# Approximate values from a learned model (not first-principles results)

ML-DFT-r2SCAN run on MgCu₆Si₂ (No. 123) finished: maximum ρλ over the transport axes = 12.7 ×10⁻¹⁶ Ω m²